Estimates, from a fitted model

Columns: ML-estimated polycrystalline shear modulus [GPa]; ML-estimated volume per atom [Å³/atom]
CaPr2Al2O7 107 11.5
BaSi4 (space group I4/mmm) 36.8 22
Ti0.9Nb0.1 37.5 17.6
Ca3Zn6Co2Ge3O18 40.3 12.1
Sm1.5La0.5Zr2O7 86 13.8
Au3Ce3P4 45.3 21
Hf2Zr3 41.9 23
MgGeSe3 (space group Pbca) 18.4 25
Zn2P 36.2 18.1
Ba0.92Cu4Ga8.56Sn3.44 37.0 19.2
Ni4Sb6.93Sn5.07 (space group Im-3) 42.3 23